Estimates, from a fitted model

Columns: ML-estimated resistivity ρ [μΩ-cm]; ML-estimated formation enthalpy [eV/atom]; ML-estimated volume per atom [Å³]; ML-estimated modulus of compression [GPa]
Dy$_2$CdGe$_2$, 63 -0.77 22 82
LuFe3C2, 140 -0.25 11.3 181
Pt$_4$Sb$_{10.1}$Si$_{1.9}$, 130 -0.40 24 107
CrMo$_{0.4}$B$_{1.6}$, 37 -0.47 8.9 266
Si3Ni5, 43 -0.49 11.3 189
ErCu2Ge2, 23 -0.51 16.5 104
YPd$_2$P, 90 -1.1 17.1 128
CaAl3Pd, 23 -0.61 18.9 82
ScCo$_3$, 36 -0.27 13.0 141
Na$_{1.66}$Al$_{0.98}$Si$_{0.34}$Ga$_{0.014}$, 120 -0.13 25 29.3
La$_3$Ni$_{1.4}$Fe$_{0.6}$B$_2$N$_{2.92}$, 100 -1.1 14.4 136
TaTe4.2PdF0.8, 71 -0.59 26 33.3
Sc$_2$Ga$_3$Ir, 74 -0.8 17.0 123